Machine-learning estimates, not calculations

ThIr5 (0001) on an AlGaN2 (010) [wurtzite (10-10)] substrate; ML-r2SCAN+rVV10 (remark: this method failed a lab check: work of separation); interface separation energy 3.2 J/m^2
TaN (10-10) [P-62m] on a Cu2ZnSiTe4 (103) substrate; ML-r2SCAN+rVV10 (remark: this method failed a lab check: work of separation); interface separation energy 2.2 J/m^2
SrBi2Ta2O9 (100) on a RbLaO2 (10-14) substrate; ML-r2SCAN+rVV10; interface separation energy 1.2 J/m^2
AlGaN2 (100) [wurtzite (11-20)] on a Rh2O3 (100) substrate; ML-r2SCAN+rVV10; interface separation energy 3.8 J/m^2
α-W (110) on a RbSmSe2 (0001) substrate; ML-r2SCAN+rVV10 (remark: this method failed a lab check: work of separation); interface separation energy 0.4 J/m^2
P6/mmm CoSn(20-21) on P-6m2 WC(11-20); ML-r2SCAN+rVV10; interface separation energy 3.4 J/m^2
MoP2 (010) on a MgSiAs2 (100) substrate; ML-r2SCAN+rVV10 (remark: this method failed a lab check: work of separation); interface separation energy 1.1 J/m^2
Fm-3m ZrC(100) on Pm-3m ScPt(110); ML-r2SCAN+rVV10; interface separation energy 2.2 J/m^2